Approximate values from a learned model for real and hypothetical materials (not first-principles results):

Q: What does ML-r2SCAN give for TiTa$_2$Nb$_6$ intermetallic (space group No. 12)?
A: The predicted band-gap energy is 0.00 eV.

Q: What does ML-r2SCAN give for MgAl$_2$Zn$_2$ intermetallic (space group No. 127)?
A: The predicted band-gap energy is 0.00 eV.